Estimated by a model fitted to DFT

surrogate HSE06 gives the N_Se-W_Zn pair in zinc-blende ZnSe a fixed-charge binding energy (q = 0) of 0.89 eV. ML-estimated HSE06 gives one As atom in place of a host Hf atom in the first coordination shell of the Be interstitial in HfSiO4 in I41/amd a neutral-state association energy of 3.91 eV. ML-predicted HSE06 gives the first-neighbour pair formed by one Ti atom in place of a host W atom and one Ti atom in place of a host W atom in bulk 2H-WS2 a defect-pair binding energy for Ti_W(-1) + Ti_W(-1) → Ti_W–Ti_W(-2) of -0.16 eV. estimated HSE06 gives the Si_B substitutional defect adjacent to O on the As sublattice in cubic BAs in F-43m a charge-conserving binding energy for O_As(-1) + Si_B(+1) → O_As–Si_B(0) of 1.79 eV. estimated HSE06 predicts that Si on the Sn site beside Ga in place of one Sn atom in α-SnO has a E_B (neutral) of 0.12 eV. surrogate HSE06 gives a beryllium atom occupying a silicon site next to a vacant oxygen site in alpha-quartz SiO2 in P3221 a binding energy (Fermi level at the valence band's top) of 2.17 eV. surrogate HSE06 predicts that the nearest-neighbour configuration of one Na atom in place of a host Al atom and Ti substituting for Al in rhombohedral LaAlO3 has an energy released by the reaction Na_Al(-2) + Ti_Al(0) → Na_Al–Ti_Al(-2) of 0.05 eV. ML-predicted HSE06 gives a Ba atom occupying a Si site next to P in place of one Si atom in Si2N2O in Cmc21 an energy gain upon Ba_Si(0) + P_Si(+1) → Ba_Si–P_Si(+1) of 0.95 eV.